Machine-learning estimates, not calculations

wurtzite BeO, diffusion of the Te_{O}-V_{O} complex, +2 charge state by ML-predicted HSE06 hybrid DFT -> migration barrier 4.14 eV
monoclinic ZrO2, diffusion of interstitial Nb, +3 charge state by surrogate r2SCAN meta-GGA -> migration barrier 2.35 eV